{"formula": "SrGa2Se4", "sg": "Fddd", "xc": "ML-DFT-HSE06", "reflectance below the gap": 0.165}
{"formula": "Na14FeMo7P4O40", "sg": "Cm", "xc": "ML-r2SCAN+U and HSE06", "reflectance below the gap": 0.0659}